Estimated by a model fitted to DFT

P63/mmc Ti(10-11) on R-3m Pt2Te3(0001); estimated r2SCAN+rVV10; work of separation: 2.2 J/m²
Pd3S(001) [Cmcm] with a HoHg(111) [Pm-3m] overlayer; estimated r2SCAN+rVV10; work of separation: 3.69 J/m²